Machine-learning estimates for real and hypothetical materials

At the ML-r2SCAN meta-GGA level, Al<sub>6</sub>Co<sub>3</sub>Ge<sub>2</sub>Mo<sub>3</sub>Si<sub>2</sub> (P-3m1) shows a L* (CIELAB colour) of 73.
According to ML-r2SCAN with HSE06's shift, a-Nb<sub>0.74</sub>Ge<sub>0.18</sub>Lu<sub>0.08</sub>O<sub>2.33</sub> (remark: a learned potential made the glass; this method failed a lab check) has a n(633 nm) of 2.04.
At the ML-r2SCAN meta-GGA level, Ca<sub>2</sub>Ni<sub>2</sub>Sn (Immm) shows a density of states at the Fermi energy including spin-orbit interaction of 0.63 per eV per atom.
According to ML-r2SCAN meta-GGA, Sr3Sn2Be4Ti4O17 (C2) has a Young's modulus of 156 GPa.
At the ML-r2SCAN meta-GGA level, B<sub>2</sub>C<sub>3</sub>Eu<sub>4</sub>Mg (I-4m2) shows an atomization energy per atom of 4.8 eV/atom.
At the ML-r2SCAN meta-GGA level, MgRh<sub>4</sub>Si<sub>6</sub> (I-42m) shows a spectral width of the indefinite-permittivity range of 0.00 eV.
According to ML-r2SCAN+rVV10, hexagonal BaAg<sub>5</sub>(0001) on a tetragonal BaWO<sub>4</sub>(001) substrate has an interfacial dipole shift of 0.6 eV.
At the ML-r2SCAN meta-GGA level, Ca<sub>2</sub>Ga<sub>3</sub>GeNi<sub>4</sub> (P-4m2) shows a small-sphere absorption in water over the 700–1350 nm range of 4.5 μm²/μm³.
At the ML-r2SCAN meta-GGA level, Sc2Au2Ag (P4/mbm) shows an rms band velocity at the Fermi level of 4.3 ×10⁵ m/s.
According to ML-r2SCAN meta-GGA, Ho<sub>3</sub>ScSe<sub>6</sub> (P2<sub>1</sub>/m) has a ZPVE of 25 meV atom⁻¹.
At the ML-r2SCAN+rVV10 level, Ba<sub>8</sub>CaSb<sub>6</sub> (R-3) shows an estimated band gap volume deformation potential of 2.8 eV.
At the ML-r2SCAN + spin-orbit coupling level, Ga<sub>2</sub>I<sub>8</sub>Mg (C2/m) shows a valence-band spin-splitting strength α<sub>v</sub> of 0.000 eV Å.